Rough figures, taken from calculations and perturbed at random.

The pair binding energy (neutral pair from neutral constituents, energy released on pairing) for interstitial F complexed with interstitial F in alpha-quartz SiO₂ (P3₂21) (remark: the host may rearrange around F_i–F_i(0); F_i can rearrange into a lower defect), according to approximate hybrid DFT (HSE06), is 2.74 eV.
For reference, the approximate hybrid DFT (HSE06) pair binding energy (neutral pair from neutral constituents, energy released on pairing) for interstitial H complexed with Ag replacing Zn in zincite (ZnO) is about 2.90 eV.
For a Hf vacancy defect complexed with W replacing Hf in HfZrO₄ (Pc, compositionally ordered alloy) (remark: W_Hf–v_Hf can rearrange into a lower defect; v_Hf(0) can rearrange into a lower defect; the host may rearrange around v_Hf(0); v_Hf can rearrange into a lower defect; a level of W_Hf–v_Hf may be missing), the pair binding energy (neutral pair from neutral constituents, energy released on pairing) expected from approximate hybrid DFT (HSE06) is about 3.83 eV.
Using approximate hybrid DFT (HSE06), we find that the pair binding energy (neutral pair from neutral constituents, energy released on pairing) for B on Si's site next to C on Si's site in 4H-SiC (P63mc) is about 0.2 eV.
In the approximate hybrid DFT (HSE06) description of P at a substitutional site complexed with Ga at a substitutional site in diamond cubic Si, the pair binding energy (neutral pair from neutral constituents, energy released on pairing) is 2.08 eV.
For C replacing O complexed with C replacing O in HfZrO₄ (Pc, compositionally ordered alloy) (remark: a level of C_O–C_O may be missing), the pair binding energy (neutral pair from neutral constituents, energy released on pairing) at the approximate hybrid DFT (HSE06) level of theory is about 5.20 eV.
If you need the pair binding energy (neutral pair from neutral constituents, energy released on pairing) for O replacing N complexed with B replacing Ga in α-GaN, approximate hybrid DFT (HSE06) gives about 0.35 eV.
Checked the approximate hybrid DFT (HSE06) pair binding energy (neutral pair from neutral constituents, energy released on pairing) for Mg replacing Hf complexed with Al replacing Hf in HfZrO₄ (Pc, compositionally ordered alloy) (remark: the host may rearrange around Al_Hf–Mg_Hf(0); the host may rearrange around Mg_Hf(0)) and got 1.07 eV.
For Ge on Zr's site next to Ge on Zr's site in monoclinic ZrO2 (P21/c), we find the approximate hybrid DFT (HSE06) pair binding energy (neutral pair from neutral constituents, energy released on pairing) to be about 0.29 eV.
For the pair binding energy (neutral pair from neutral constituents, energy released on pairing) for a Ge vacancy defect complexed with F replacing O in rutile GeO₂ (P4₂/mnm) (remark: the host may rearrange around F_O–v_Ge(0); F_O–v_Ge can rearrange into a lower defect; v_Ge(0) can rearrange into a lower defect; the host may rearrange around v_Ge(0); v_Ge can rearrange into a lower defect), the approximate hybrid DFT (HSE06) value is about 4.03 eV.
Method: approximate hybrid DFT (HSE06); property: pair binding energy (neutral pair from neutral constituents, energy released on pairing); structure: Ga replacing Cd complexed with Cl replacing Te in zinc-blende CdTe; value: about 0.64 eV.
For a system consisting of Si replacing Zr complexed with Ca replacing Zr in baddeleyite (ZrO₂) (remark: the host may rearrange around Ca_Zr–Si_Zr(0); the host may rearrange around Ca_Zr(0)), the approximate hybrid DFT (HSE06) pair binding energy (neutral pair from neutral constituents, energy released on pairing) is about 0.84 eV.
The approximate hybrid DFT (HSE06) functional places the pair binding energy (neutral pair from neutral constituents, energy released on pairing) for Si replacing Ge complexed with As replacing Ge in rutile GeO₂ (P4₂/mnm) at 0.25 eV.
The pair binding energy (neutral pair from neutral constituents, energy released on pairing) for F on O's site next to a vacancy of O in anatase TiO2 (I41/amd), according to approximate hybrid DFT (HSE06), is -0.36 eV.
Within the approximate hybrid DFT (HSE06) approximation, the pair binding energy (neutral pair from neutral constituents, energy released on pairing) for a native N interstitial complexed with O replacing N in wurtzite AlN takes the value 3.7 eV.
Next is Mg on B's site next to a vacancy of N in h-BN (P63/mmc), where approximate hybrid DFT (HSE06) puts the pair binding energy (neutral pair from neutral constituents, energy released on pairing) at 6.27 eV.
